formula; functional; remark; average coordination number Z
amorphous Zn-Ge-Sb (21 at.% Ge and 15 at.% Sb, balance Zn); ML-r2SCAN+rVV10; a learned potential made the glass; 6.9
amorphous Al-Hf (34 at.% Hf, balance Al, 1.993 g/cm3); ML-r2SCAN+rVV10; "a learned potential made the glass; the potential biases the coordination"; 8.0
amorphous Bi44S41Se15; ML-r2SCAN+rVV10; a learned potential made the glass; 3.5
amorphous Ni-W-Ir-P (34 at.% W, 7 at.% Ir and 6 at.% P, balance Ni); ML-r²SCAN; a learned potential made the glass; 12.1
amorphous Ni-B-C-Si (19 at.% B, 14 at.% C and 8 at.% Si, balance Ni); ML-r²SCAN; a learned potential made the glass; 10.5
amorphous Sb61S17Se22; ML-r2SCAN+rVV10; a learned potential made the glass; 2.7
amorphous Sb21Se62S17; ML-r2SCAN+rVV10; a learned potential made the glass; 2.3
amorphous Fe-B-Ge (20 at.% B and 5 at.% Ge, balance Fe); ML-r²SCAN; a learned potential made the glass; 12.1